All results below come from a machine-learned surrogate that estimates what the named method would give; none is a calculation or measurement. Some random noise has been added.

Applied to the Y-on-Si substitution and an empty Si lattice site on neighbouring sites in hafnon, HfSiO4, surrogate HSE06 gives the pair stabilization energy (energy saved by combining two neutral defects into a neutral complex) as 0.72 eV.
We consider the F_Ge substitutional defect in the first coordination shell of the Ta-on-Si substitution in SiGe, for which the surrogate HSE06 neutral-state binding energy is 2.47 eV.
For the interfacial work of separation (both surfaces relaxed, impurity retained by the one that binds it more strongly) for the RuAl(110)-on-W-ended WC(0001) (tungsten carbide structure) interface carrying an amount of N equivalent to 0.71 ML (remark: not checked against measurements), the surrogate r2SCAN value is 2.36 J/m2.
Result for N at an interstitial site held at a vacancy decorated with three B on adjacent substitutional sites in Ge (Fd-3m) (remark: all defects neutral), surrogate HSE06 level, interstitial-to-cluster binding energy: about 4.4 eV.
Note on a single Al atom replacing Si at the Si(110) face beneath a layer of ZrGa (remark: an idealized interface): segregation energy (minimum dopant energy over interface sites minus its energy within the semiconductor) with surrogate r2SCAN is -1.5 eV.
Next is the Mo(110)/NaCl(110) (rock salt structure) interface with 4.6 atoms/nm² of B (remark: not checked against measurements), where surrogate r2SCAN puts the relaxed separation energy per unit area at 0.36 J/m².
Surrogate r2SCAN predicts the interface segregation energy (lowest-energy interface site minus semiconductor bulk site) for the FeCo2Si/Si(110) interface with one Cu atom in an interstitial position (remark: an idealized interface) to be -2.2 eV.
Note on an overlayer of Ni(111) on SrMoO4(001) (scheelite structure) with 6.0e14 atoms/cm² of C at the buried interface (remark: this method failed a lab check: a work of adhesion's change between two substrates): relaxed interfacial work of separation with surrogate r2SCAN+rVV10 is 0.6 J/m².
Turning to a single F atom replacing O and Cd at a site normally held by Mg in adjacent positions in the MgO lattice, the surrogate HSE06 neutral-pair binding energy amounts to 1.7 eV.
We consider a single C atom replacing Si paired with the Mn_i defect at nearest-neighbour distance in SiGe, ordered as zinc blende (the real alloy is random), for which the surrogate HSE06 binding energy (drop in energy from two distant neutral defects to one neutral pair) is about 0.9 eV.
The surrogate HSE06 prediction for the pair binding strength (energy by which the neutral pair lies below its separate neutral constituents) of Na at a site normally held by La and interstitial vanadium on neighbouring sites in LaAlO3 is 6.4 eV.
Surrogate HSE06 puts the pair binding strength (energy by which the neutral pair lies below its separate neutral constituents) for LaAlO3 containing B occupying one Al site and interstitial W as nearest neighbours at about 3.46 eV.
The entry for the nearest-neighbour pair of B occupying one Zr site and interstitial vanadium in zircon, ZrSiO4 records the surrogate HSE06 pair binding strength (energy by which the neutral pair lies below its separate neutral constituents) as about 8.0 eV.
The entry for TaN-ended Ta2N(10-11) (ε-Fe2N structure) coated with Au(001), with 7.8 O atoms per square nanometre at the boundary (remark: not checked against measurements) records the surrogate r2SCAN relaxed work of separation as 0.0 J/m2.
Applied to substitutional Cd on the Al site paired with an extra Li atom between lattice sites at nearest-neighbour distance in rhombohedral LaAlO3, surrogate HSE06 gives the neutral-pair binding energy as about 4.0 eV.
Result for an extra Co atom between lattice sites attached to a cluster of three Be substituted next to a vacancy in germanium, surrogate HSE06 level, interstitial trapping energy (energy before capture minus energy after, neutral charge states throughout): 1.94 eV.
Entry for TaN(10-10) (tungsten carbide structure) coated with In(101), with 8.9e14 atoms/cm² of F at the boundary (remark: this method has passed no lab check, and failed one on pairs that react): surrogate r2SCAN+rVV10 relaxed film-substrate work of separation = 1.1 J/m².
Surrogate r2SCAN puts the segregation energy (minimum dopant energy over interface sites minus its energy within the semiconductor) for interstitial S at the plane of contact between Ir2Si (Co2Si type) and Si(110) (remark: an idealized interface) at -1.71 eV.
